# Surrogate-model predictions (not calculations)

When non-crystalline Si₂₄.₅Mg₇.₅Sr₅.₇O₆₂.₃ is calculated with ML-HSE06 (remark: a learned potential made the glass), the estimated gap with tail states is 5.48 eV.
We ran ML-HSE06 on non-crystalline GeSiSe (atomic ratio Ge:Si:Se = 11:11:78) (remark: a learned potential made the glass) and found that its estimated bandgap energy with band tails omitted is 2.47 eV.
When non-crystalline Si₂₉.₁La₅.₁O₆₅.₈ is calculated with ML-HSE06 (remark: a learned potential made the glass), the estimated gap with tail states is 5.90 eV.
When non-crystalline GeSe (atomic ratio Ge:Se = 26:74) is calculated with ML-r²SCAN+D3 (remark: a learned potential made the glass), the estimated bandgap energy with band tails omitted is 1.78 eV.
We ran ML-r²SCAN on amorphous Sr38Si37Sc16Al9 oxide (remark: a learned potential made the glass) and found that its estimated gap with tail states is 4.32 eV.
When amorphous As53Ga10Se24Te13 is calculated with ML-r²SCAN+D3 (remark: a learned potential made the glass), the estimated bandgap energy with band tails omitted is 1.31 eV.
We ran ML-HSE06 on non-crystalline Al₂₆.₉Sc₇Ti₃.₅Si₁.₆O₆₁ (remark: a learned potential made the glass) and found that its estimated gap with tail states is 4.64 eV.
When non-crystalline Si–Al–Y–O–N (23.4 at.% Si, 9.1 at.% Al, 7.1 at.% Y, 38.6 at.% O and 21.7 at.% N) is calculated with ML-HSE06 (remark: a learned potential made the glass), the estimated gap with tail states is 4.48 eV.